# Predictions of a model fitted to DFT for known or invented materials (not first-principles results)

Task: estimate the ML-HSE result for interstitial As in YInAs$_{2}$ (space group P3m1) (remark: further charges may be stable).
Answer: (1+/0) charge transition level above the VBM 0.3 eV

Q: What does ML-r2SCAN with HSE06 band edges give for Pt2Sn3 on Si(001), with segregated C (remark: this method failed a lab check)?
A: The Schottky barrier to the conduction band is 0.7 eV.

Task: estimate the ML-r2SCAN+rVV10 result for C$_{10}$H$_{15}$LiO$_{2}$S (space group P$\bar{1}$).
Answer: electron effective mass 6 mₑ

Q: What does ML-r2SCAN with hybrid band edges give for Tb$_{0.6}$Ga$_{0.4}$O$_{1.5}$ on 4H-SiC (remark: a learned potential made the glass; this method failed a lab check; 4f levels left out)?
A: The electron injection barrier is -0.2 eV.

Task: estimate the ML-r2SCAN+rVV10 with HSE06 band edges result for CaO(100) (Fm$\bar{3}$m)/MoTe$_{2}$(0001) (P6$_{3}$/mmc).
Answer: valence band offset E$_{v}$(CaO) − E$_{v}$(MoTe$_{2}$) -0.5 eV

Q: What does ML-r2SCAN+U+rVV10 give for Cu3(PO4)2·8H2O (space group C2/m)?
A: The predicted E$_{gap}$ is 2.4 eV.

Task: estimate the ML-r²SCAN result for the (100) surface plane of LuBe$_{13}$ (space group Fm$\bar{3}$c).
Answer: vacuum work function 3.9 eV

Task: estimate the ML-r²SCAN result for ZrWTeO$_{8}$ (space group P2).
Answer: m$_{h}$ 5 mₑ

Task: estimate the ML-r2SCAN+rVV10 result for Mg$_{3}$Sc$_{6}$Hf$_{2}$Te$_{16}$ (space group P$\bar{3}$m1).
Answer: electron effective mass 0.6 mₑ

Q: What does ML-r2SCAN+rVV10 give for a-Hf$_{0.59}$Si$_{0.32}$Al$_{0.09}$O$_{1.96}$ (remark: a learned potential made the glass)?
A: The mass density is 6.6 g/cc.

Q: What does ML-r2SCAN+rVV10 with HSE06 band edges give for the Sn(100)/AlF$_{3}$(10$\bar{1}$0) (rhombohedral trifluoride type) interface?
A: The Schottky barrier to the conduction band is 1.9 eV.

Q: What does ML-r²SCAN give for ZrAl2Si2C3N2 (space group Cm)?
A: The shear modulus μ is 137 GPa.

Q: What does ML-r2SCAN+rVV10 give for the Ba$_{2}$ZnN$_{2}$(110) (I4/mmm)/Sr$_{3}$SnO(110) (Pm$\bar{3}$m) interface, fit 2 (remark: this method failed a lab check)?
A: The work of separation W$_{sep}$ is 0.9 J m⁻².

Q: What does ML-r2SCAN with HSE06 band edges give for an In-site vacancy in In$_{2}$Se$_{2}$S (space group C2/m) (in the growth that favours it most) (remark: further charges may be stable)?
A: The midgap formation energy is 1.7 eV.

Q: What does ML-r²SCAN give for Sc$_{2}$Pd$_{2}$Co (space group P$\bar{3}$m1)?
A: The predicted E$_{gap}$ is 0.0 eV.

Q: What does ML-r2SCAN with hybrid band edges give for Al$_{0.9}$Zr$_{0.1}$O$_{1.13}$N$_{0.28}$ on GaN (remark: a learned potential made the glass; this method failed a lab check)?
A: The electron injection barrier is 2.1 eV.

Task: estimate the ML-r²SCAN result for Ga9SnGe2Rh12 (space group P3m1).
Answer: plasma energy 4.1 eV

Task: estimate the ML-r²SCAN result for Ti$_{2}$Ni$_{2}$Ga (space group P4/mbm).
Answer: shear modulus μ 74 GPa

Q: What does ML-r2SCAN with hybrid band edges give for amorphous Ta0.9Be0.1O2.01N0.22 on GaN (remark: a learned potential made the glass; this method failed a lab check)?
A: The electron injection barrier is 1.1 eV.

Q: What does ML-r2SCAN+rVV10 give for the (101) surface plane of POI$_{2}$F (space group Pnma)?
A: The surface energy σ is 0.1 J m⁻².

Q: What does ML-r2SCAN+rVV10 give for paired Hg-on-Mg and Mg-on-Hg antisites in MgHgSi$_{2}$As$_{4}$ (space group I$\bar{4}$) (charge: 0)?
A: The site-exchange energy for two neighboring atoms is 0.0 eV.

Q: What does ML-r2SCAN+rVV10 with HSE06 band edges give for the TiAl(101)/Ta$_{2}$O$_{5}$(111) (B-type pentoxide type) interface?
A: The Schottky barrier to the conduction band is 0.6 eV.

Task: estimate the ML-r2SCAN with HSE06 band edges result for diamond(001) covered by YGe (remark: this method failed a lab check).
Answer: Schottky barrier to the conduction band 4.4 eV

Q: What does ML-r²SCAN give for the (100) surface plane of Ba$_{2}$NiAl$_{2}$Si$_{3}$S$_{12}$ (space group Pmm2)?
A: The surface energy σ is 0.4 J m⁻².

Q: What does an ML model of the study of adsorption in HSE06+D4 (starting from r2SCAN+rVV10's structures) give for the (010) surface plane of Ag$_{3}$AsO$_{4}$ (space group Pmn2$_{1}$)?
A: The CO adsorption energy (HSE06+D4) is -0.6 eV.

Task: estimate the ML-r2SCAN+rVV10 with HSE06 band edges result for Cu$_{2}$GeS$_{3}$(010) (Cc)/Si(111) (Fd$\bar{3}$m).
Answer: valence band offset E$_{v}$(Cu$_{2}$GeS$_{3}$) − E$_{v}$(Si) -0.1 eV

Task: estimate the ML-HSE result for aluminate sodalite Ca$_{4}$Al$_{6}$O$_{12}$Te.
Answer: optical permittivity ε$_{opt}$ 2.8

Q: What does ML-r²SCAN give for OsTi on amorphous ZrO2 with 7 O/nm² between them (remark: a learned potential made the glass)?
A: The ideal work of separation with unrelaxed surfaces is 3.8 J m⁻².

Q: What does ML-r2SCAN+rVV10 give for the PbTe(100) (Fm$\bar{3}$m)/BeO(10$\bar{1}$0) (P6$_{3}$mc) interface (remark: this method failed a lab check)?
A: The work of separation W$_{sep}$ is 0.4 J m⁻².

Task: estimate the ML-r2SCAN+rVV10 result for paired S-on-Ag and Ag-on-S antisites in YAg$_{3}$S$_{3}$ (space group R$\bar{3}$) (charge: 0).
Answer: site-exchange energy for two neighboring atoms 2.9 eV

Q: What does ML-r2SCAN+rVV10 give for Lu2GeTeO8 (space group C2/c)?
A: The shear modulus μ is 81 GPa.

Q: What does ML-r2SCAN+rVV10 give for the La(111)/Sr-ended SrSnO$_{3}$(010) (orthorhombic perovskite type) interface (remark: this method failed a lab check)?
A: The work of separation W$_{sep}$ is 1.6 J m⁻².